Surrogate-model predictions

## Pm-3m LaCd(110) on R-3m Sb(0001)
estimated r2SCAN+rVV10 results
work of separation: 1.2 J/m²

## Pm3̄m LaB₆(111) deposited on Immm RbO(011)
estimated r2SCAN+rVV10 results
remark: this method failed a lab check: work of separation
work of separation: 0.4 J/m²

## Pbcn FeAl₃Si₂(100) deposited on Fddd SrN₆(001)
estimated r2SCAN+rVV10 results
remark: this method failed a lab check: work of separation
work of separation: 0.6 J/m²

## P6/mmm YGa2(0001) on Fm-3m ThGe(100)
estimated r2SCAN+rVV10 results
work of separation: 1.9 J/m²

## P2₁/c Co₂Al₉(101) deposited on R3̄m Sb₂Te₃(0001)
estimated r2SCAN+rVV10 results
remark: this method failed a lab check: work of separation
work of separation: 1.1 J/m²

## P6/mmm YB₂(101̄1) deposited on Fddd TiSi₂(001)
estimated r2SCAN+rVV10 results
work of separation: 2.6 J/m²

## Fd-3m SrPd2(100) on P42/nmc HfO2(001)
estimated r2SCAN+rVV10 results
remark: this method failed a lab check: work of separation
work of separation: 1.3 J/m²

## I4/mcm Fe₂B(101) deposited on Pmmn TaNi₃(001)
estimated r2SCAN+rVV10 results
work of separation: 4.3 J/m²

## Fm3̄m CoSi₂(110) deposited on Fd3̄m ZrMo₂(111)
estimated r2SCAN+rVV10 results
work of separation: 4.6 J/m²

## P3̄m1 TiSe₂(0001) deposited on P3̄m1 La₂O₂Se(0001)
estimated r2SCAN+rVV10 results
remark: this method failed a lab check: work of separation
work of separation: 0.5 J/m²

## Pnna SnWO₄(010) deposited on P6₃mc AlN(112̄0)
estimated r2SCAN+rVV10 results
work of separation: 1.1 J/m²

## Fm3̄m VH₂(111) deposited on Pnma LaYO₃(110)
estimated r2SCAN+rVV10 results
remark: this method failed a lab check: work of separation
work of separation: 1.2 J/m²

## P4/mmm Ba₂Nb₅O₉(001) deposited on I4₁/amd ScVO₄(110)
estimated r2SCAN+rVV10 results
remark: this method failed a lab check: work of separation
work of separation: 1.3 J/m²

## P2₁/m TiS₃(001) deposited on I4₁/a SrAu₂O₄(110)
estimated r2SCAN+rVV10 results
work of separation: 0.5 J/m²

## R3̄m Bi(011̄2) deposited on C2/m In₂Ge₂O₇(010)
estimated r2SCAN+rVV10 results
remark: this method failed a lab check: work of separation
work of separation: 0.8 J/m²

## Pm3̄m ScPt₃(110) deposited on Pm3̄m BaSnO₃(100)
estimated r2SCAN+rVV10 results
remark: this method failed a lab check: work of separation
work of separation: 2.4 J/m²